Magnesium at the yttrium position (Mg_{Y}) in Y2OS2 (P21/c) was studied in ML-HSE06 (remark: further charges may be stable), where its transition level above valence band (0/-1) equals 0.36 eV.
Within ML-HSE06, a germanium-on-sulfur antisite defect (Ge_{S}) in Tl2GeS3 (Imm2) (remark: further charges may be stable) is found to have a transition level above valence band (0/-1) of 1.08 eV.